These calculated values have been blurred a little, so none is exact.

In this work, the conduction band offset of In0.125Al0.875As0.4375P0.5625 with respect to GaAs for the GaAs–In0.125Al0.875As0.4375P0.5625 heterointerface, strained to GaAs (001) at the approximate HSE06 + spin-orbit coupling level is about -0.05 eV.
Here the conduction band offset of AlAs0.1875P0.625Sb0.1875 with respect to MgS for the MgS–AlAs0.1875P0.625Sb0.1875 heterointerface, strained to Si0.125Ge0.875 (110) (remark: this method failed a lab check: barrier for electrons) is given by approximate HSE06 + spin-orbit coupling as -0.5 eV.
When the Zn0.25Cd0.75S0.875Se0.125–Hg0.4375Mg0.5625S0.8125Se0.1875 heterointerface, strained to Hg0.3125Cd0.6875S (001) is treated with approximate HSE06 + spin-orbit coupling, the conduction band offset of Hg0.4375Mg0.5625S0.8125Se0.1875 with respect to Zn0.25Cd0.75S0.875Se0.125 is about -0.30 eV.
For reference, the approximate HSE06 + spin-orbit coupling conduction band offset of Al0.625Ga0.375P with respect to AlP for the AlP–AlxGa1−xP (x = 0.625) heterointerface, strained to GaAs0.1875P0.8125 (001) is 0.03 eV.
Note on In0.1875Al0.8125N/GaN on GaN(10−10): conduction band offset of GaN with respect to In0.1875Al0.8125N with approximate HSE06 + spin-orbit coupling is about -0.41 eV.
